Estimates for ideal, clean interfaces

TaMoN (001) covered by tetragonal MoO2 (001) by ML-r2SCAN+rVV10 => W_sep 2 J m⁻²
PtGe (101) covered by Cr3C2 (001) by ML-r2SCAN+rVV10 => W_sep 3.4 J m⁻²
Pm-3m FeNi3(100) on P41212 TeO2(100) by ML-r2SCAN+rVV10 (remark: this method failed a lab check: work of separation) => W_sep 2.3 J m⁻²
BaCu2S2 (001) covered by Sn (110) by ML-r2SCAN+rVV10 (remark: this method failed a lab check: work of separation) => W_sep 1.2 J m⁻²
P21/m HfTe3(001) on F-43m AlSb(100) by ML-r2SCAN+rVV10 (remark: this method failed a lab check: work of separation) => W_sep 0.5 J m⁻²
NiAl (110) covered by Nb3Pt (110) by ML-r2SCAN+rVV10 => W_sep 3.9 J m⁻²
CaSb2O6 (11-20) covered by CuSe2 (001) by ML-r2SCAN+rVV10 (remark: this method failed a lab check: work of separation) => W_sep 0.7 J m⁻²
Cu3Au (100) covered by Li (110) by ML-r2SCAN+rVV10 => W_sep 2.3 J m⁻²